Machine-learning estimates, not calculations

1. wurtzite-derived Zn₂PN₃(100)/TiSi2-type RuAl₂(101): estimated r2SCAN+rVV10 work of separation 1.97 J/m²
2. α-Ti₃SiC₂(0001)/rhombohedral boron subarsenide (0001): estimated r2SCAN+rVV10 (remark: this method failed a lab check: work of separation) work of separation 5.48 J/m²
3. orthorhombic Pd₃S(001)/cubic cadmium selenide (110): estimated r2SCAN+rVV10 (remark: this method failed a lab check: work of separation) work of separation 1.26 J/m²
4. trigonal zirconium ditelluride (0001)/orthorhombic nickel germanide (101): estimated r2SCAN+rVV10 work of separation 1.01 J/m²
5. orthorhombic YGe₃(010)/cubic gallium arsenide (110): estimated r2SCAN+rVV10 (remark: this method failed a lab check: work of separation) work of separation 1.66 J/m²
6. Fdd2 PtF4(010) on Fm-3m Ar(111): estimated r2SCAN+rVV10 work of separation 0.22 J/m²
7. Pm-3m FeCo(110) on P-3m1 MgBe2N2(0001): estimated r2SCAN+rVV10 (remark: this method failed a lab check: work of separation) work of separation 1.34 J/m²
8. cubic LaNi₂(110)/hexagonal gallium nitride (101̄0): estimated r2SCAN+rVV10 (remark: this method failed a lab check: work of separation) work of separation 2.33 J/m²
9. orthorhombic copper germanium telluride (010)/cubic SnF₃(100): estimated r2SCAN+rVV10 (remark: this method failed a lab check: work of separation) work of separation 0.32 J/m²
10. trigonal IrGe₄(0001)/hexagonal Pt₂B(0001): estimated r2SCAN+rVV10 work of separation 2.98 J/m²
11. V-terminated vanadium diboride (0001) (aluminium diboride type) covered by hafnium(0001): estimated r2SCAN+rVV10 (remark: this method has passed no lab check, and failed one on pairs that react) work of separation 4.72 J/m²
12. orthorhombic chromium monoboride (010)/orthorhombic Sr₃As₄(010): estimated r2SCAN+rVV10 (remark: this method failed a lab check: work of separation) work of separation 2.56 J/m²
13. Pm-3m LaMg(100) on Fm-3m ThGe(100): estimated r2SCAN+rVV10 work of separation 1.75 J/m²
14. cubic gallium nitride (111)B/cubic boron phosphide (111)A: estimated r2SCAN+rVV10 work of separation 5 J/m²
15. tetragonal chromium dioxide (101)/trigonal Ti₃O(0001): estimated r2SCAN+rVV10 work of separation 5.52 J/m²
16. Fm-3m ThN(100) on Pnma NiGe(001): estimated r2SCAN+rVV10 work of separation 2.17 J/m²
17. Pnma NiSi(111) on Fm-3m Li2Se(110): estimated r2SCAN+rVV10 (remark: this method failed a lab check: work of separation) work of separation 1.29 J/m²
18. fcc silver(111)/hexagonal Ru₂B₃(101̄1): estimated r2SCAN+rVV10 work of separation 2.73 J/m²
19. tetragonal pentamolybdenum trisilicide (100)/silica(001) [P4₁2₁2]: estimated r2SCAN+rVV10 (remark: this method failed a lab check: work of separation) work of separation 2.4 J/m²
20. cubic LuMg(111)/bcc molybdenum(111): estimated r2SCAN+rVV10 work of separation 3.57 J/m²
21. cubic LaRh₂(111)/L12 ScRh₃(111): estimated r2SCAN+rVV10 work of separation 3.56 J/m²
22. zinc-blende beryllium telluride (110)/cubic lanthanum phosphide (100): estimated r2SCAN+rVV10 work of separation 0.48 J/m²
23. Pm-3m Sc3InN(110) on Fd-3m LaMg2(111): estimated r2SCAN+rVV10 work of separation 1.55 J/m²
24. orthorhombic antiperovskite Ba₃GeO(010)/hexagonal gallium nitride (112̄0): estimated r2SCAN+rVV10 work of separation 1.11 J/m²